Formula & Space group & Case & Theory & Remark & Result \\
\hline
MgZnTe2 & P-4m2 & F on Te's site, in the growth that favours it most & ML-r²SCAN+rVV10 with HSE06 band edges & further charges may be stable & ΔH$_{f}$ (E$_{F}$ = E$_{VBM}$ + E$_{g}$/2) 1.81 eV \\
lanthanum aluminate (10$\bar{1}$4)–nickel(111) interface & - & - & ML-r²SCAN+rVV10 & this method failed a lab check & W$_{sep}$ 1.47 J m⁻² \\
Pnma La$_{2}$TiO$_{5}$(001)/P6$_{3}$mc cadmium selenide (10$\bar{1}$0) heterojunction & - & - & ML-r²SCAN+rVV10 with HSE06 band edges & - & valence band discontinuity ΔE$_{v}$ (positive if higher in La$_{2}$TiO$_{5}$) -1.44 eV \\
amorphous Zr52Al25Hf15Zn8 oxide & - & - & ML-r²SCAN+rVV10 & a learned potential made the glass & mass density (ρ) 5.73 g/cc \\